NbAl2Cu2Ni (P1) by ML-r²SCAN -> plasma energy ħω_p 3.40 eV
cubic TaCoZn2 (F-43m) by ML-r²SCAN -> plasma energy ħω_p 1.72 eV
tetragonal YbNb5Al5Mo6 (I4/mmm) by ML-r²SCAN -> plasma energy ħω_p 2.88 eV
rhombohedral Y3SbTe2 (R-3m) by ML-r2SCAN+rVV10, from the Fermi surface -> average Drude plasma frequency 3.95 eV
hexagonal Mg12Sc2Ti3Ag (P-6m2) by ML-r²SCAN -> plasma energy ħω_p 2.57 eV
rhombohedral Ca7Tm7Co3IrRu28 (R3m) by ML-r²SCAN -> plasma energy ħω_p 2.78 eV
Ca3Ni7Zn2 (R-3m) by ML-r²SCAN -> plasma energy ħω_p 2.86 eV
tetragonal Nb2FeNi2Pt2Rh (P-42_1m) by ML-r²SCAN -> plasma energy ħω_p 2.97 eV